AgCa2Ge2 (P4/mbm), (110) surface
functional: an ML model of the study of adsorption in HSE06 (starting from r2SCAN's structures)
N adsorption energy (HSE06): 0.00 eV